Surrogate-model predictions

{"formula": "DyCl₃(021) [Cmcm] with a CaO(100) [Fm-3m] overlayer", "xc": "ML-predicted r2SCAN+rVV10", "W_sep [J m⁻²]": 0.41}
{"formula": "YPd₃(100) [Pm-3m] with a TbAs(100) [Fm-3m] overlayer", "xc": "ML-predicted r2SCAN+rVV10", "W_sep [J m⁻²]": 2.75}
{"formula": "BPO₄(100) [I-4] with a PdAs₂(100) [Pa-3] overlayer", "xc": "ML-predicted r2SCAN+rVV10", "remark": "this method failed a lab check: work of separation", "W_sep [J m⁻²]": 0.27}
{"formula": "NiSi(001) [Pnma] with a SrTl(110) [Pm-3m] overlayer", "xc": "ML-predicted r2SCAN+rVV10", "W_sep [J m⁻²]": 2}
{"formula": "CsCl(100) [Pm-3m] with a MoSi₂(001) [I4/mmm] overlayer", "xc": "ML-predicted r2SCAN+rVV10", "remark": "this method failed a lab check: work of separation", "W_sep [J m⁻²]": 0.49}
{"formula": "HfSe₂(0001) [P-3m1] with a Ti(0001) [P6₃/mmc] overlayer", "xc": "ML-predicted r2SCAN+rVV10", "remark": "this method failed a lab check: work of separation", "W_sep [J m⁻²]": 1.76}
{"formula": "Sb(0001) [R-3m] with a CoSi₂(111) [Fm-3m] overlayer", "xc": "ML-predicted r2SCAN+rVV10", "W_sep [J m⁻²]": 0.82}
{"formula": "TiRu(100) [Pm-3m] with a PtSn(10-11) [P6₃/mmc] overlayer", "xc": "ML-predicted r2SCAN+rVV10", "W_sep [J m⁻²]": 4.2}
{"formula": "HfSe₃(10-1) [P2₁/m] with a Pd₇Se₂(001) [P2₁/c] overlayer", "xc": "ML-predicted r2SCAN+rVV10", "remark": "this method failed a lab check: work of separation", "W_sep [J m⁻²]": 1.12}
{"formula": "W(110) [Pm-3n] with a NdMg₂(110) [Fd-3m] overlayer", "xc": "ML-predicted r2SCAN+rVV10", "W_sep [J m⁻²]": 3.36}
{"formula": "Pm-3m SrMg(110) on Fd-3m La2Hf2O7(110)", "xc": "ML-predicted r2SCAN+rVV10", "remark": "this method failed a lab check: work of separation", "W_sep [J m⁻²]": 0.75}
{"formula": "C2/c MgGeO3(110) on Fm-3m LiF(100)", "xc": "ML-predicted r2SCAN+rVV10", "W_sep [J m⁻²]": 0.53}
{"formula": "PtSn₂(110) [Fm-3m] with a Zn(0001) [P6₃/mmc] overlayer", "xc": "ML-predicted r2SCAN+rVV10", "W_sep [J m⁻²]": 1.16}
{"formula": "LiBr(100) [Fm-3m] with a Hf₃Ge₂(111) [P4/mbm] overlayer", "xc": "ML-predicted r2SCAN+rVV10", "remark": "this method failed a lab check: work of separation", "W_sep [J m⁻²]": 0.61}
{"formula": "BiOBr(001) [P4/nmm] with an AgCu₂PS₄(010) [Pmn2₁] overlayer", "xc": "ML-predicted r2SCAN+rVV10", "W_sep [J m⁻²]": 0.26}
{"formula": "Pnma Na2S5(110) on Fm-3m ThO2(110)", "xc": "ML-predicted r2SCAN+rVV10", "W_sep [J m⁻²]": 0.61}
{"formula": "Fm-3m Ag(100) on Cmce Ba2PdF6(100)", "xc": "ML-predicted r2SCAN+rVV10", "remark": "this method failed a lab check: work of separation", "W_sep [J m⁻²]": 0.58}
{"formula": "I4/mcm Mo5Ge3(110) on P4/mbm YB4(001)", "xc": "ML-predicted r2SCAN+rVV10", "W_sep [J m⁻²]": 3.45}
{"formula": "LaAlO₃(11-20) [R-3c] with a ZnSnF₆(01-12) [R-3] overlayer", "xc": "ML-predicted r2SCAN+rVV10", "W_sep [J m⁻²]": 1.36}
{"formula": "HfPdSn(100) [F-43m] with a CoPt(101) [P4/mmm] overlayer", "xc": "ML-predicted r2SCAN+rVV10", "remark": "this method failed a lab check: work of separation", "W_sep [J m⁻²]": 3.6}
{"formula": "Pt(110) [Fm-3m] with a Ti₃AlN(111) [Pm-3m] overlayer", "xc": "ML-predicted r2SCAN+rVV10", "W_sep [J m⁻²]": 5.78}
{"formula": "I4/m Nb5Te4(110) on I4/mmm Bi2O2Te(112)", "xc": "ML-predicted r2SCAN+rVV10", "remark": "this method failed a lab check: work of separation", "W_sep [J m⁻²]": 0.74}
{"formula": "Fd-3m LuRh2(110) on F-43m YNiSb(110)", "xc": "ML-predicted r2SCAN+rVV10", "remark": "this method failed a lab check: work of separation", "W_sep [J m⁻²]": 2.85}
{"formula": "Ru₄Si₃(001) [Pnma] with a ThGe(100) [Fm-3m] overlayer", "xc": "ML-predicted r2SCAN+rVV10", "W_sep [J m⁻²]": 2.78}
{"formula": "ZrSi₂(021) [Cmcm] with a Ni₃Sn₄(001) [C2/m] overlayer", "xc": "ML-predicted r2SCAN+rVV10", "W_sep [J m⁻²]": 1.99}
{"formula": "CdAs₂O₆(10-10) [P-31m] with a ZrTe₂(0001) [P-3m1] overlayer", "xc": "ML-predicted r2SCAN+rVV10", "remark": "this method failed a lab check: work of separation", "W_sep [J m⁻²]": 0.35}
{"formula": "Ni₂Ge(101) [Pnma] with a RuAl(111) [Pm-3m] overlayer", "xc": "ML-predicted r2SCAN+rVV10", "W_sep [J m⁻²]": 4.25}
{"formula": "ZrN(100) [Fm-3m] with a PaIr₃(100) [Pm-3m] overlayer", "xc": "ML-predicted r2SCAN+rVV10", "W_sep [J m⁻²]": 3.43}
{"formula": "K₂PdCl₄(001) [P4/mmm] with a CuI(10-10) [P6₃mc] overlayer", "xc": "ML-predicted r2SCAN+rVV10", "W_sep [J m⁻²]": 0.2}
{"formula": "P4/mmm TiAl(001) on R-3m LiPb(11-20)", "xc": "ML-predicted r2SCAN+rVV10", "W_sep [J m⁻²]": 2.44}
{"formula": "P63/mmc PdTe(10-10) on Im-3m Na(100)", "xc": "ML-predicted r2SCAN+rVV10", "W_sep [J m⁻²]": 1.38}
{"formula": "Pm-3m LuPd(110) on Pnma Co2Si(101)", "xc": "ML-predicted r2SCAN+rVV10", "W_sep [J m⁻²]": 3.69}